Formula; Symmetry; Theory; Result
Co19B2C9; P63mc; ML-r2SCAN, quasi-harmonic to first order; αV/3 at room temperature (r2SCAN) 8.7 ppm/°C
IrLiRb2Cl6; P-3m1; ML-r2SCAN+rVV10; effective hole mass 3.6 m0